# Values estimated by a neural network for possibly hypothetical materials

- SrAg4Mg6 [P-6m2]: ML-r²SCAN E_form -0.17 eV/atom